Surrogate-model predictions

wurtzite AlN in P63mc, first-neighbour pair formed by Mn occupying one Al site and one S atom in place of a host N atom
functional: ML-estimated HSE06
remark: shallow levels aren't counted
thermodynamic charge transition level (0/-1) from the valence band: 5.4 eV

wurtzite GaN, Br_N-Mo_Ga complex
functional: estimated HSE06
remark: shallow levels aren't counted
transition level above valence band (+2/0): 2.78 eV

monoclinic HfO2, In on Hf's site next to Nb on Hf's site
functional: ML-HSE06
remark: shallow levels aren't counted
ε(-1/-2) − E_V: 4.74 eV

HfZrO4 in Pc, La on Zr's site next to Mg on Zr's site, an ordered alloy
functional: estimated HSE06
remark: shallow levels aren't counted
transition level for 0/-1 relative to the VBM: 0.96 eV

monoclinic ZrO2, W on the Zr sublattice adjacent to a single Hf atom replacing Zr
functional: ML-HSE06
remark: shallow levels aren't counted
transition level above valence band (0/-1): 4.83 eV

4H-SiC, extra Ni atom between lattice sites next to the Fe_i defect
functional: surrogate HSE06
remark: shallow levels aren't counted
ε(0/-1) above the valence band maximum: 2.93 eV